monolayer phosphorene on TiS2 was studied in ML-r2SCAN+rVV10, where its work of adhesion W<sub>adh</sub> for rigid separation equals 0.3 J m-2.
RuYFeO<sub>5</sub> [#36] was studied in ML-r2SCAN+U and HSE06, where its high-frequency dielectric constant ε<sub>∞</sub> equals 5.8.
Within ML-r2SCAN, GdSi<sub>2</sub>/AlGaN<sub>2</sub>(10-10) is found to have an interface energy of 0.5 J m-2.
Within ML-r2SCAN, NaLa<sub>6</sub>Li<sub>5</sub>O<sub>12</sub> [#11] is found to have a predicted electronic band gap of 3.6 eV.